Cr (110) bonded to litharge-type SnO (001)
functional: ML-r²SCAN+rVV10 with HSE06 band edges
Ec − EF at the interface: -0.18 eV

glassy Se-Ge-As (28 at.% Ge and 27 at.% As, balance Se)
functional: ML-r²SCAN+D3
remark: a learned potential made the glass
predicted electronic band gap ignoring tail states: 1.46 eV